| crystal | space group | system | theory | E_form [eV] |
|---|---|---|---|---|
| strontium gold gallium nitride Sr2AuGaN | P2_1/m, monoclinic | neutral N monovacancy (VN), N-rich limit | ML-r2SCAN meta-GGA | 1.6 |